Values estimated by a neural network for known or invented materials (not simulated directly)

FeCuCa2As2 (#187) by ML-r2SCAN => avg. Im ε_inter for λ from 800 to 2500 nm 7
Ca4N5 (I4/m) by ML-r2SCAN => avg. Im ε_inter for λ from 800 to 2500 nm 10
AgMgSc (#107) by ML-r2SCAN => avg. Im ε_inter for λ from 800 to 2500 nm 28
Ag2Cu8Ga7Zn7Sr7 (#1) by ML-r2SCAN => avg. Im ε_inter for λ from 800 to 2500 nm 45